Approximate values from a learned model for possibly hypothetical materials:

Within ML-r2SCAN, AcInN2 (#62) is found to have a me* of 0.190 m0. Co4GeC2As (#79) was studied in ML-r2SCAN, where its ħω_p equals 2.63 eV.